# Output of a DFT surrogate for possibly hypothetical materials (not first-principles results)

ML-DFT (r2SCAN) predicts that amorphous Ti45Si30Hf25 oxide (remark: a learned potential made the glass) has a total dielectric constant (electronic + ionic) of 14.3.
ML-r2SCAN+rVV10 gives Ag2CdSiTeS3 (space group Pmn21) a shear modulus μ of 14.8 GPa.
ML-DFT (r2SCAN) predicts that Cs3Zr3V4P3O25 (space group Cm) has a hole mass of 9.7 m₀.
ML-hybrid DFT (HSE06) gives nitrogen on the sulfur site in Rb3ZrNb3Hg2S8 (space group P63/mmc) (remark: further charges may be stable) a (0/−) acceptor level above the valence band of 0.14 eV.
ML-r2SCAN+U gives CuMgTi2O6 (space group P-1) a predicted energy band gap of 2.01 eV.
ML-DFT (r2SCAN) gives Zr2Ru3Pt3 (space group Pmmm) a formation energy of -0.72 eV per atom.
ML-r2SCAN with HSE06 band edges gives the InP(001)–Ta2Si interface (remark: this method failed a lab check) an n-type Schottky barrier of 0.37 eV.
ML-r2SCAN+rVV10 with HSE06 band edges gives a Pm-3m ZrRh3(110) contact to Fm-3m HgF2(110) (remark: this method failed a lab check) an n-type Schottky barrier of -0.29 eV.
ML-DFT (r2SCAN) gives the AlAs(001)–YTe interface a specific interfacial energy of 0.01 J m-2.
ML-DFT (r2SCAN) gives CaCu4C6 (space group P-6m2) a plasma frequency of 3.62 eV.
ML-r2SCAN+rVV10 predicts that InAg3Cl4 (space group I-42m) has an electron band mass of 0.69 m₀.
ML-r2SCAN+rVV10 gives a-(ZnO)0.729(In2O3)0.105(SiO2)0.166 (remark: a learned potential made the glass) an elastic modulus of 92 GPa.
ML-r2SCAN+rVV10 predicts that Fr2SeO3 (space group P-3m1) has an electron band mass of 1.72 m₀.
ML-r2SCAN+rVV10 with HSE06 band edges predicts that the F-43m GaP(111)B/P212121 GeF2(100) heterojunction has a valence-band edge of GaP above that of GeF2 of 1.83 eV.
ML-r2SCAN with HSE06's shift gives a-(TeO2)0.817(Li2O)0.095(Al2O3)0.089 (remark: a learned potential made the glass; this method failed a lab check) a predicted E_Tauc of 3.72 eV.
ML-HSE06 with spin–orbit coupling predicts that an In0.5Ga0.5As0.5625P0.4375/Hg0.125Zn0.375Cd0.5Se0.5625Te0.4375 heterostructure grown on GaP(110) (remark: this method failed a lab check) has a conduction-band edge of Hg0.125Zn0.375Cd0.5Se0.5625Te0.4375 above that of In0.5Ga0.5As0.5625P0.4375 of -0.30 eV.